{"formula": "cubic La2O3(110)/CuPN2(100) interface", "xc": "ML-r2SCAN+rVV10", "shortest distance across [Å]": 1.66}
{"formula": "TiN(100)/ZnIn2Se4(001) interface, lattice match 4", "xc": "ML-r2SCAN+rVV10", "shortest distance across [Å]": 2.20}
{"formula": "Cmcm TlI(111) on I-42d CuInTe2(001)", "xc": "ML-r2SCAN+rVV10", "shortest distance across [Å]": 2.89}
{"formula": "PtGeSe(010)/cubic CdSe(110) interface", "xc": "ML-r2SCAN+rVV10", "shortest distance across [Å]": 2.65}
{"formula": "P-3m1 CaMg2N2(10-11) on Pnma YF3(010)", "xc": "ML-r2SCAN+rVV10", "shortest distance across [Å]": 1.97}
{"formula": "NiCl2(0001)/FeVO4(100) (I4_1/amd) interface", "xc": "ML-r2SCAN+rVV10", "shortest distance across [Å]": 3.14}
{"formula": "Pm-3m SmRh(110) on I4/mmm Ba4Sb2O(001)", "xc": "ML-r2SCAN+rVV10", "shortest distance across [Å]": 2.81}
{"formula": "Cu3Au(100)/Al4C3(0001) interface", "xc": "ML-r2SCAN+rVV10", "shortest distance across [Å]": 2.20}